Values estimated by a neural network for known or invented materials (not calculations)

Formula & Symmetry & Case & Functional & Remark & Result \\
\hline
InPS3 & C2/m & interstitial H, in the growth that favours it most & ML-r2SCAN+rVV10 with HSE06 band edges & further charges may be stable & formation energy with Fermi level in mid gap 0.98 eV \\
stannite Cu2MgSnS4 & - & Sb dopant on a Sn site, Δμ at the growth limit of lowest defect ΔHf & ML-r2SCAN with HSE06 band edges & further charges may be stable & formation energy with Fermi level in mid gap 0.95 eV \\
BaMg5Bi4 & #164 & Li dopant on a Mg site, Δμ at the growth limit of lowest defect ΔHf & ML-r2SCAN+rVV10 with HSE06 band edges & further charges may be stable & formation energy with Fermi level in mid gap 0.12 eV \\
Sr2VN3 & #15 & Mn dopant on a vanadium site, Δμ at the growth limit of lowest defect ΔHf & ML-r2SCAN with HSE06 band edges & further charges may be stable & formation energy with Fermi level in mid gap 0.61 eV \\
CdTiN2 & #33 & Tm dopant on a Ti site & an ML model of the study of a defect (r2SCAN, against HSE06's band edges) & further charges may be stable & defect's formation energy in mid-gap, under the growth that favours it 1.69 eV \\
MgGeO3 & #63 & F dopant on a Ge site, Δμ at the growth limit of lowest defect ΔHf & ML-r2SCAN with HSE06 band edges & further charges may be stable & formation energy with Fermi level in mid gap 4.87 eV \\
MgWO4 & #13 & Cl dopant on an O site, Δμ at the growth limit of lowest defect ΔHf & ML-r2SCAN with HSE06 band edges & further charges may be stable & formation energy with Fermi level in mid gap 0.91 eV \\
BiSbTe3 & #160 & Zn at an interstitial site, Δμ at the growth limit of lowest defect ΔHf & ML-r2SCAN+rVV10 with HSE06 band edges & further charges may be stable & formation energy with Fermi level in mid gap 1.20 eV \\
SrHfN2 & #166 & Mg at an interstitial site, Δμ at the growth limit of lowest defect ΔHf & ML-r2SCAN with HSE06 band edges & further charges may be stable & formation energy with Fermi level in mid gap 2.20 eV \\
Zn2MgO3 & #164 & Mg antisite on the Zn site, Δμ at the growth limit of lowest defect ΔHf & ML-r2SCAN with HSE06 band edges & further charges may be stable & formation energy with Fermi level in mid gap -0.06 eV \\
TiS3 & P21/m & Cl on S's site, in the growth that favours it most & ML-r2SCAN+rVV10 with HSE06 band edges & further charges may be stable & formation energy with Fermi level in mid gap 0.75 eV \\
RbNaAg2Se2 & #164 & Ag vacancy, Δμ at the growth limit of lowest defect ΔHf & ML-r2SCAN+rVV10 with HSE06 band edges & further charges may be stable & formation energy with Fermi level in mid gap -0.03 eV \\